Properties predicted by machine learning for possibly hypothetical materials

ML-r2SCAN and r2SCAN+rVV10 run on rhombohedral HgZnOS in R3m finished: static dielectric constant ε_0 = 15.2
ML-r2SCAN and r2SCAN+rVV10 run on β-ZrNBr finished: static dielectric constant ε_0 = 13.4
ML-r2SCAN and r2SCAN+rVV10 run on K4MgAs2 in R-3m finished: static dielectric constant ε_0 = 8.1
ML-r2SCAN and r2SCAN+rVV10 run on Cs3K9Ge4Te12 in P3 finished: static dielectric constant ε_0 = 8.1
ML-HSE06 run on monoclinic Zr3GeO8 in P2 finished: static dielectric constant ε_0 = 23.0
ML-r2SCAN run on monoclinic LiVO3 in C2/c finished: static dielectric constant ε_0 = 8.4
ML-r2SCAN run on hexagonal CaCdMo2O8 in P63mc finished: static dielectric constant ε_0 = 8.7
ML-r2SCAN run on triclinic Ca9Ti2CO15 in P-1 finished: static dielectric constant ε_0 = 16.8
ML-r2SCAN and r2SCAN+rVV10 run on monoclinic HfBiP2RhS11 in C2/m finished: static dielectric constant ε_0 = 14.0
ML-r2SCAN run on tetragonal CuGaHfS4 in P4122 finished: static dielectric constant ε_0 = 20.5
ML-r2SCAN run on rhombohedral Ca3Lu4Mg6Zr2Te3O28 in R3 finished: static dielectric constant ε_0 = 14.9
ML-r2SCAN and r2SCAN+rVV10 run on trigonal Cs2Ga2As2O in P3221 finished: static dielectric constant ε_0 = 11.1
ML-r2SCANh run on orthorhombic BaLuHO2 in P212121 finished: static dielectric constant ε_0 = 17.1
ML-r2SCAN run on triclinic ZnAg6Bi2O2F10 in P1 finished: static dielectric constant ε_0 = 14.2
ML-r2SCAN run on monoclinic BaGa2Ge2O8 in C2/c finished: static dielectric constant ε_0 = 8.4
ML-r2SCAN+U, with HSE06's ε∞ run on monoclinic Nd2MgNi2TeO10 in C2 finished: static dielectric constant ε_0 = 12.3
ML-r2SCAN+U+rVV10 and HSE06 run on LiCrV(P2O7)2 in P1 finished: static dielectric constant ε_0 = 8.9
ML-PBEsol+U run on monoclinic Na2MgHfO4 in P2/m finished: static dielectric constant ε_0 = 15.2
ML-r2SCANh run on Hf2SN4O2F12 in P-1 finished: static dielectric constant ε_0 = 4.79
ML-r2SCAN run on rhombohedral Zn3Ga2S6 in R3 finished: static dielectric constant ε_0 = 8.7
ML-r2SCAN run on CaZnO2 in Pmn21 finished: static dielectric constant ε_0 = 10.7
ML-r2SCAN run on Pb2TiVO6 in P4mm finished: static dielectric constant ε_0 = 32.9
ML-r2SCAN run on triclinic BaCaSnPtO6 in P1 finished: static dielectric constant ε_0 = 16.3
ML-r2SCAN run on Li32V4Bi2N16O5 in C2/m finished: static dielectric constant ε_0 = 13.6
ML-r2SCAN+U+rVV10, with HSE06's ε∞ run on orthorhombic KNaHIrO3 in Pnma finished: static dielectric constant ε_0 = 8.9
ML-r2SCAN+U and HSE06 run on orthorhombic CuSc3O5 in Pbam finished: static dielectric constant ε_0 = 16.5
ML-r2SCAN+U and HSE06 run on monoclinic Ba2MnMoO6 in P21/c finished: static dielectric constant ε_0 = 36.4
ML-r2SCAN+U and HSE06 run on PuO(OH) in Pnma finished: static dielectric constant ε_0 = 15.3
ML-r2SCAN run on monoclinic BaPa2O6 in C2/m finished: static dielectric constant ε_0 = 18.7
ML-r2SCAN+U and HSE06 run on HoAlO3 perovskite finished: static dielectric constant ε_0 = 15.8
ML-r2SCAN run on rhombohedral MgCN2 in R-3m finished: static dielectric constant ε_0 = 7.5
ML-r2SCAN run on monoclinic C12H19NO7 in P21 finished: static dielectric constant ε_0 = 3.82